Estimated by a model fitted to DFT

bulk 2H-molybdenum disulphide (P6$_3$/mmc, no. 194), interstitial oxygen diffusion, neutral by ML-DFT-r2SCAN => migration barrier 1.34 eV
Si (Fd-3m), Mn migration by the interstitial mechanism, diamond-cubic, charge -1 by surrogate DFT-r2SCAN => migration barrier 0.74 eV
SiC (P63mc), Nb migration by the vacancy mechanism, 4H, on Si's site, paired with a vacancy of Si, charge 0 by surrogate DFT-r2SCAN => migration barrier 4.83 eV
ZrSiO4 (I41/amd), Be migration by the interstitial mechanism, zircon-type, charge +2 by estimated DFT-r2SCAN => migration barrier 0.36 eV
orthorhombic disilicon dinitride oxide (Cmc2$_1$, no. 36), interstitial titanium diffusion, neutral by ML-estimated DFT-r2SCAN => migration barrier 0.86 eV
tetragonal zirconium dioxide (P4$_2$/nmc, no. 137), interstitial gallium diffusion, +1 charge state by surrogate DFT-r2SCAN => migration barrier 1.56 eV
wurtzite beryllia (P6$_3$mc, no. 186), migration of the $\mathrm{W_{Be}}$–$\mathrm{V_{Be}}$ pair, +2 charge state by surrogate DFT-r2SCAN => migration barrier 2.91 eV
diamond-cubic carbon (Fd$\bar{3}$m, no. 227), interstitial iodine diffusion, -1 charge state by estimated DFT-r2SCAN => migration barrier 4.81 eV
fcc platinum (Fm$\bar{3}$m, no. 225), interstitial fluorine diffusion by ML-predicted DFT-r2SCAN => migration barrier 0.97 eV
Ni (Fm-3m), C migration by the vacancy mechanism, fcc, on Ni's site, paired with a vacancy of Ni by ML-DFT-r2SCAN => migration barrier 1.35 eV
zinc blende boron arsenide (F$\bar{4}$3m, no. 216), migration of the $\mathrm{Y_{B}}$–$\mathrm{V_{B}}$ pair, -3 charge state by ML-DFT-r2SCAN => migration barrier 3.95 eV
zinc blende cadmium telluride (F$\bar{4}$3m, no. 216), interstitial nitrogen diffusion, -1 charge state by surrogate DFT-HSE06 => migration barrier 1.08 eV
β-gallium(III) oxide (C2/m, no. 12), migration of the $\mathrm{As_{O}}$–$\mathrm{V_{O}}$ pair, -1 charge state by ML-estimated DFT-r2SCAN => migration barrier 3.76 eV
zinc blende ZnSe (F$\bar{4}$3m, no. 216), migration of the $\mathrm{W_{Zn}}$–$\mathrm{V_{Zn}}$ pair, -1 charge state by estimated DFT-HSE06 => migration barrier 1.91 eV
ordered crystalline IGZO (P2/m, no. 10), interstitial aluminum diffusion, +1 charge state by surrogate DFT-r2SCAN => migration barrier 1.22 eV
monoclinic hafnia (P2$_1$/c, no. 14), interstitial rhenium diffusion, +2 charge state by estimated DFT-r2SCAN => migration barrier 3.39 eV